Ni1 Zn2 Zr1 (Cmcm, orthorhombic) by ML-r2SCAN => DOS at the Fermi level 0.587 per eV per atom